# Approximate values from a learned model (not first-principles results)

Calculations on the Y_Mg defect in MgCO3 (magnesium carbonate) (space group R-3c, no. 167) with ML-DD-RSH-CAM (remark: further charges may be stable) yield a trap level Et − Ev (0/−) of 8.16 eV.
With ML-r2SCAN with HSE06 band edges, we obtain for the Li_Be defect in Ag2BeSiTe4 (space group I-4, no. 82) (remark: further charges may be stable) a trap level Et − Ev (0/−) of 0.05 eV.
Calculations on the Si_P defect in Cu4SnP10 (space group R3m, no. 160) with ML-r2SCAN with HSE06 band edges (remark: further charges may be stable) yield a trap level Et − Ev (0/−) of 0.01 eV.
Calculations on the V_P defect in Cs4Cu2BiP (space group Amm2, no. 38) with ML-HSE (remark: further charges may be stable) yield a trap level Et − Ev (0/−) of 1.63 eV.
Calculations on F on S's site in Ag3NbSe2S2 (space group Cmm2) with ML-r2SCAN+rVV10 with HSE06 band edges (remark: further charges may be stable) yield a trap level Et − Ev (0/−) of 1.76 eV.
With ML-r2SCAN with HSE06 band edges, we obtain for Mg on Al's site in Al2O3 (space group Pbcn) (remark: further charges may be stable) a trap level Et − Ev (0/−) of 1.63 eV.
With ML-r2SCAN+rVV10 with HSE06 band edges, we obtain for the O_Te defect in ordered MgTe0.5Se0.5 (space group Cm, no. 8) (remark: further charges may be stable) a trap level Et − Ev (0/−) of 2.92 eV.
With ML-r2SCAN with HSE06 band edges, we obtain for the As_Si defect in MgSiAs2 (magnesium silicon arsenide) (space group I-42d, no. 122) (remark: further charges may be stable) a trap level Et − Ev (0/−) of 1.58 eV.
Calculations on the Sr_Ca defect in CaB4O7 (calcium tetraborate) (space group Pmn2_1, no. 31) with ML-DD-RSH-CAM (remark: further charges may be stable) yield a trap level Et − Ev (0/−) of 8.43 eV.
With ML-r2SCAN with HSE06 band edges, we obtain for the Br_Er defect in ErTiO3Br (space group C2/m, no. 12) (remark: further charges may be stable; 4f levels left out) a trap level Et − Ev (0/−) of 2.11 eV.
Calculations on the Fe_Sb defect in K3Sb (potassium antimonide) (space group Fm-3m, no. 225) with ML-r2SCAN+rVV10 with HSE06 band edges (remark: further charges may be stable) yield a trap level Et − Ev (0/−) of 1.50 eV.
Calculations on the F_i defect in AlSe2O5F (space group P2/c, no. 13) with ML-HSE (remark: further charges may be stable) yield a trap level Et − Ev (0/−) of 1.84 eV.
With ML-HSE, we obtain for the Al_Sn defect in stannite Ag2CdSnS4 (remark: further charges may be stable) a trap level Et − Ev (0/−) of 0.07 eV.
Calculations on the Fe_Ge defect in GeTe2 (germanium ditelluride) (space group Fdd2, no. 43) with ML-DD-RSH-CAM (remark: further charges may be stable) yield a trap level Et − Ev (0/−) of 0.33 eV.
With ML-HSE, we obtain for vanadium replacing Hf in Ca2HfO4 (space group Pbam, no. 55) (remark: further charges may be stable) a trap level Et − Ev (0/−) of 3.08 eV.
Calculations on the Mg_Al defect in ordered AgAl0.5Ga0.5Te2 (space group I-4, no. 82) with ML-DD-RSH-CAM (remark: further charges may be stable) yield a trap level Et − Ev (0/−) of 0.03 eV.
With ML-r2SCAN with HSE06 band edges, we obtain for N on Se's site in Cs2SrPaSe4 (space group P2/m) (remark: further charges may be stable) a trap level Et − Ev (0/−) of 1.04 eV.
With ML-DD-RSH-CAM, we obtain for the Li_Ca defect in Ca5Ge2N6 (space group P2_12_12_1, no. 19) (remark: further charges may be stable) a trap level Et − Ev (0/−) of 0.89 eV.
Calculations on the C_Si defect in niocalite (Ca7NbSi4O17F) with ML-HSE (remark: further charges may be stable) yield a trap level Et − Ev (0/−) of 5.08 eV.
With ML-r2SCAN with HSE06 band edges, we obtain for the Li_Zn defect in ZnAl10O16 (space group R3m, no. 160) (remark: further charges may be stable) a trap level Et − Ev (0/−) of 1.33 eV.
With ML-DD-RSH-CAM, we obtain for the Li_Mg defect in MgAl2Se4 (space group R-3m, no. 166) (remark: further charges may be stable) a trap level Et − Ev (0/−) of 0.67 eV.
Calculations on the H_i defect in LuAsO4 (lutetium arsenate) (space group P2/c, no. 13) with ML-HSE (remark: further charges may be stable) yield a trap level Et − Ev (0/−) of 3.92 eV.
With ML-DD-RSH-CAM, we obtain for the Ir_Mg defect in ordered Mg0.25Zn0.75O (space group Cm, no. 8) (remark: further charges may be stable) a trap level Et − Ev (0/−) of 4.93 eV.
With ML-r2SCAN+rVV10 with HSE06 band edges, we obtain for the O_Sb defect in ordered AlSb0.25As0.75 (space group P-43m, no. 215) (remark: further charges may be stable) a trap level Et − Ev (0/−) of 1.15 eV.